Estimated by a model fitted to DFT

Q: What does surrogate r²SCAN+rVV10 give for Ir2P(110) on a GdScO3(100) substrate (remark: this method failed a lab check: work of separation)?
A: The work of separation is 1.91 J/m².

Q: What does surrogate r²SCAN+rVV10 give for V3S(110) on a ScPdSb(100) substrate (remark: this method failed a lab check: work of separation)?
A: The work of separation is 1.86 J/m².

Q: What does surrogate r²SCAN+rVV10 give for Ni(111) on Ni2Si(100) (Co2Si structure) (remark: this method has passed no lab check, and failed one on pairs that react)?
A: The work of separation is 3.96 J/m².

Q: What does surrogate r²SCAN+rVV10 give for P-4m2 InGaSb2(001) [zincblende (100)] on R-3m NaRhO2(10-14)?
A: The work of separation is 1.29 J/m².

Q: What does surrogate r²SCAN+rVV10 give for NbB2(11-20) on a ScPt3(111) substrate?
A: The work of separation is 4.19 J/m².

Task: estimate the surrogate r²SCAN+rVV10 result for HfB2(0001) on an YCo5(0001) substrate.
Answer: work of separation 4.79 J/m²

Q: What does surrogate r²SCAN+rVV10 give for TlInTe2(110) on a SrF2(110) substrate?
A: The work of separation is 0.38 J/m².

Q: What does surrogate r²SCAN+rVV10 give for NaI(100) on a Zr3GeO8(001) substrate?
A: The work of separation is 0.3 J/m².